Approximate values from a learned model for materials that may not exist:

We ran ML-r2SCAN on RuW₃Ti₄ (space group Pmmm) and found that its bulk resistivity × electron mean free path is 6.1 ×10⁻¹⁶ Ω m².